{"compound": "AlGaSb2(001)/osmium diboride interface", "method": "ML-r2SCAN meta-GGA", "interface energy [J/m²]": 1.31}
{"compound": "cadmium sulfide (000-1)/cadmium interface", "method": "ML-r2SCAN meta-GGA", "interface energy [J/m²]": 0.30}
{"compound": "gallium phosphide (001)/ZrCu5 interface", "method": "ML-r2SCAN meta-GGA", "interface energy [J/m²]": 0.39}
{"compound": "H-terminated diamond(111)/Be5Au interface", "method": "ML-r2SCAN meta-GGA", "interface energy [J/m²]": 0.43}
{"compound": "YS on O-terminated diamond(110)", "method": "ML-r2SCAN meta-GGA", "interface energy [J/m²]": -3.44}
{"compound": "HfN on CdSe(0001)", "method": "ML-r2SCAN meta-GGA", "interface energy [J/m²]": 0.49}
{"compound": "AlGaN2(000-1)/Hf3Rh5 interface", "method": "ML-r2SCAN meta-GGA", "interface energy [J/m²]": 1.72}
{"compound": "aluminum phosphide (110)/Sc3CoC4 interface", "method": "ML-r2SCAN meta-GGA", "interface energy [J/m²]": 0.20}
{"compound": "cadmium selenide (000-1)/Ti2Cu3 interface", "method": "ML-r2SCAN meta-GGA", "interface energy [J/m²]": -0.45}
{"compound": "indium phosphide (001)/PdSn interface", "method": "ML-r2SCAN meta-GGA", "interface energy [J/m²]": 0.82}
{"compound": "TaPd2 on Ga2AsSb(001)", "method": "ML-r2SCAN meta-GGA", "interface energy [J/m²]": 0.44}
{"compound": "InGaP2(001)/Nb4N5 interface", "method": "ML-r2SCAN meta-GGA", "interface energy [J/m²]": 1.47}
{"compound": "LaSi2 on Ge(111)", "method": "ML-r2SCAN meta-GGA", "interface energy [J/m²]": -0.14}
{"compound": "silicon(110)/YNi interface, with In segregation", "method": "ML-r2SCAN meta-GGA", "interface energy [J/m²]": -0.60}
{"compound": "zinc telluride (110)/calcium disilicide interface", "method": "ML-r2SCAN meta-GGA", "interface energy [J/m²]": -0.63}
{"compound": "TaB on GaSb(110)", "method": "ML-r2SCAN meta-GGA", "interface energy [J/m²]": 1.84}
{"compound": "cadmium sulfide (10-10)/Ti2Ga3 interface", "method": "ML-r2SCAN meta-GGA", "interface energy [J/m²]": 0.34}
{"compound": "BaSi6 on ZnS(001)", "method": "ML-r2SCAN meta-GGA", "interface energy [J/m²]": -0.97}
{"compound": "germanium(110)/Ti2Pd interface", "method": "ML-r2SCAN meta-GGA", "interface energy [J/m²]": 0.17}
{"compound": "InGaAs2(001)/hafnium diboride interface", "method": "ML-r2SCAN meta-GGA", "interface energy [J/m²]": 1.78}
{"compound": "InAlP2(001)/HfSn interface", "method": "ML-r2SCAN meta-GGA", "interface energy [J/m²]": 0.09}
{"compound": "InAlAs2(001)/Pd3B interface", "method": "ML-r2SCAN meta-GGA", "interface energy [J/m²]": 0.39}
{"compound": "boron phosphide (110)/hafnium interface", "method": "ML-r2SCAN meta-GGA", "interface energy [J/m²]": -0.55}
{"compound": "gallium nitride (000-1)/TaSn2 interface", "method": "ML-r2SCAN meta-GGA", "interface energy [J/m²]": 1.25}
{"compound": "Cd2SeTe(110)/ScGa interface", "method": "ML-r2SCAN meta-GGA", "interface energy [J/m²]": -0.55}
{"compound": "6H-SiC(000-1)/titanium carbide interface", "method": "ML-r2SCAN meta-GGA", "interface energy [J/m²]": 1.07}
{"compound": "gallium nitride (0001)/LaPb3 interface", "method": "ML-r2SCAN meta-GGA", "interface energy [J/m²]": 0.84}
{"compound": "indium phosphide (001)/terbium interface", "method": "ML-r2SCAN meta-GGA", "interface energy [J/m²]": -3.55}
{"compound": "La3In on BP(110)", "method": "ML-r2SCAN meta-GGA", "interface energy [J/m²]": -0.77}
{"compound": "cadmium sulfide (10-10)/titanium monotelluride interface", "method": "ML-r2SCAN meta-GGA", "interface energy [J/m²]": -0.77}
{"compound": "gallium nitride (000-1)/Y3Au2 interface", "method": "ML-r2SCAN meta-GGA", "interface energy [J/m²]": 0.14}
{"compound": "H-terminated diamond(001)/zinc interface", "method": "ML-r2SCAN meta-GGA", "interface energy [J/m²]": 0.73}